Values estimated by a neural network for known or invented materials.

1L-MoSSe (Se side down) supported on As(0001); ML-r2SCAN+rVV10 with HSE06 band edges (remark: this method failed a lab check); Ec − EF at the interface 0.66 eV
1L-MoSe2 supported on RhTe2; ML-r2SCAN+rVV10 with HSE06 band edges (remark: this method failed a lab check); Ec − EF at the interface 0.99 eV
monolayer MoS2 on NbS2; ML-r2SCAN+rVV10 with HSE06 band edges (remark: this method failed a lab check); Ec − EF at the interface 1.74 eV
1L-PbI2 supported on CoSi2(111); ML-r2SCAN+rVV10 with HSE06 band edges (remark: this method failed a lab check); Ec − EF at the interface 0.74 eV
1L-phosphorene supported on PdBi2; ML-r2SCAN+rVV10 with HSE06 band edges (remark: this method failed a lab check); Ec − EF at the interface 0.33 eV
1L-Sb2Te3 supported on Zn(0001); ML-r2SCAN+rVV10 with HSE06 band edges (remark: this method failed a lab check); Ec − EF at the interface -0.18 eV
monolayer WS2 on Cu(100); ML-r2SCAN+rVV10 with HSE06 band edges (remark: this method failed a lab check); Ec − EF at the interface 0.64 eV
1L-PdSe2 supported on ZrSiS; ML-r2SCAN+rVV10 with HSE06 band edges (remark: this method failed a lab check); Ec − EF at the interface 1.10 eV
1L-SnO supported on TaS2; ML-r2SCAN+rVV10 with HSE06 band edges (remark: this method failed a lab check); Ec − EF at the interface 3.28 eV
1L-GaSe supported on Ta(100); ML-r2SCAN+rVV10 with HSE06 band edges (remark: this method failed a lab check); Ec − EF at the interface 1.78 eV
1L-GeSe supported on Au(111); ML-r2SCAN+rVV10 with HSE06 band edges (remark: this method failed a lab check); Ec − EF at the interface 1.18 eV
monolayer BiOBr on Ti2CCl2; ML-r2SCAN+rVV10 with HSE06 band edges (remark: this method failed a lab check); Ec − EF at the interface -0.09 eV
1L-MoTe2 supported on AuIn2(111); ML-r2SCAN+rVV10 with HSE06 band edges (remark: this method failed a lab check); Ec − EF at the interface 0.53 eV
1L-GaS supported on Ru(10-11); ML-r2SCAN+rVV10 with HSE06 band edges (remark: this method failed a lab check); Ec − EF at the interface 0.87 eV
1L-MoS2 supported on VN(100); ML-r2SCAN+rVV10 with HSE06 band edges (remark: this method failed a lab check); Ec − EF at the interface 0.22 eV
1L-MoTe2 supported on Pb(100); ML-r2SCAN+rVV10 with HSE06 band edges (remark: this method failed a lab check); Ec − EF at the interface 0.47 eV
monolayer TiS3 on Pt3Sn(111); ML-r2SCAN+rVV10 with HSE06 band edges (remark: this method failed a lab check); Ec − EF at the interface 0.21 eV
monolayer GaTe on Ta2Se; ML-r2SCAN+rVV10 with HSE06 band edges (remark: this method failed a lab check); Ec − EF at the interface 0.37 eV
monolayer HfSe2 on Bi(01-12); ML-r2SCAN+rVV10 with HSE06 band edges (remark: this method failed a lab check); Ec − EF at the interface 0.22 eV
monolayer SnSe2 on Pd(110); ML-r2SCAN+rVV10 with HSE06 band edges (remark: this method failed a lab check); Ec − EF at the interface 0.18 eV
1L-InSe supported on Zn(0001); ML-r2SCAN+rVV10 with HSE06 band edges (remark: this method failed a lab check); Ec − EF at the interface 0.21 eV
1L-BiOI supported on 1T-TaS2; ML-r2SCAN+rVV10 with HSE06 band edges (remark: this method failed a lab check); Ec − EF at the interface 0.45 eV
1L-α-In2Se3 (tetrahedral In down) supported on 1T-TaS2; ML-r2SCAN+rVV10 with HSE06 band edges (remark: this method failed a lab check); Ec − EF at the interface 1.10 eV
1L-GaS supported on Al(111); ML-r2SCAN+rVV10 with HSE06 band edges (remark: this method failed a lab check); Ec − EF at the interface 0.62 eV
1L-ZrSe2 supported on In(001); ML-r2SCAN+rVV10 with HSE06 band edges (remark: this method failed a lab check); Ec − EF at the interface 0.24 eV
monolayer WSi2N4 on 1T-TaSe2; ML-r2SCAN+rVV10 with HSE06 band edges (remark: this method failed a lab check); Ec − EF at the interface 2.01 eV
1L-SnS supported on HfTe2; ML-r2SCAN+rVV10 with HSE06 band edges (remark: this method failed a lab check); Ec − EF at the interface 1.73 eV
1L-Bi2Se3 supported on NiAl(110); ML-r2SCAN+rVV10 with HSE06 band edges (remark: this method failed a lab check); Ec − EF at the interface -0.71 eV
1L-GaTe supported on Ru(0001); ML-r2SCAN+rVV10 with HSE06 band edges (remark: this method failed a lab check); Ec − EF at the interface 0.75 eV
monolayer WSSe (Se side down) on Al(110); ML-r2SCAN+rVV10 with HSE06 band edges (remark: this method failed a lab check); Ec − EF at the interface 0.69 eV
1L-MoSi2N4 supported on NiAl(110); ML-r2SCAN+rVV10 with HSE06 band edges (remark: this method failed a lab check); Ec − EF at the interface 1.02 eV
1L-ZrS3 supported on Ni(111); ML-r2SCAN+rVV10 with HSE06 band edges (remark: this method failed a lab check); Ec − EF at the interface 0.25 eV